All values below are estimates from a machine-learned model of what the named method would give, not calculations or measurements. Some random noise has been added.

The ML-r²SCAN data give the segregation energy per dopant atom for the LaZn (relaxed from COD 9008827)/SiGe (110) heterointerface hosting an extra C atom between lattice sites (remark: an idealized interface) as -3.49 eV.
Here the dopant segregation energy (best interface site relative to the semiconductor interior, negative if the interface is preferred) for As on a host lattice site at the boundary between SiGe (110) and a film of V (bcc) (remark: an idealized interface) is given by ML-r²SCAN as -1.33 eV.
At the ML-r²SCAN level, the bulk-to-interface segregation energy for the Ti_i defect sitting between the Eu film and the SiGe (001) surface (remark: an idealized interface) is -1.3 eV.
The value we adopt for the ML-r²SCAN energy of segregation (dopant at the optimal interface site minus dopant in the semiconductor) of the Sc_i defect in the interfacial region of ScCo/Si (110) (remark: an idealized interface) is about -2.8 eV.
